Estimates, from a fitted model

For each compound: ML-estimated effective mass [m₀]; ML-estimated Youngs modulus [GPa]; ML-estimated static dielectric constant; ML-estimated average volume per atom [Å³]
Ca0.59Ge0.41O: 0.95 98 11.9 15.35
K5 P3 Sn1: 0.272 26.7 10.6 31.3
Cd3N2: 0.0484 106 18.9 15.48
SrMn2Ge3O9: 0.409 113 10.1 12.96
Rb4TcO4N: 4.71 31.0 8.0 21.5
Cd1.15In1.65Fe0.05Sn0.15O4: 0.233 132 13.4 13.25
Na0.05Ag0.95Br: 0.292 23.0 12.2 24.7
Br1 Ho1 Te1: 0.68 36.9 11.1 33.8